Estimates for ideal, clean interfaces

- KI (110)/InGaAs2 (100) [zincblende (110)]: ML-estimated r²SCAN+rVV10 W_sep 0.3 J m⁻²
- Li (110) on top of La2SiO5 (100) (X1 oxyorthosilicate type): ML-estimated r²SCAN+rVV10 (remark: this method failed a lab check: a work of adhesion's change between two substrates) W_sep 1 J m⁻²
- Mg(0001) on N-ended TaN(11−21) (ε-TaN structure): ML-estimated r²SCAN+rVV10 (remark: this method has passed no lab check, and failed one on pairs that react) W_sep 2.2 J m⁻²
- Ti3Se4 (10-10)/monoclinic MoO2 (10-1): ML-estimated r²SCAN+rVV10 W_sep 1.7 J m⁻²
- VIr3 (100)/HfGe2 (010): ML-estimated r²SCAN+rVV10 W_sep 5.3 J m⁻²
- P63/mmc YCuO2(11-20) on Ibam SiSe2(010): ML-estimated r²SCAN+rVV10 W_sep 0.4 J m⁻²
- YPt3 (110)/PtGe (011): ML-estimated r²SCAN+rVV10 W_sep 3 J m⁻²
- Mo (110)/Cs2O (10-14): ML-estimated r²SCAN+rVV10 (remark: this method failed a lab check: work of separation) W_sep 0.6 J m⁻²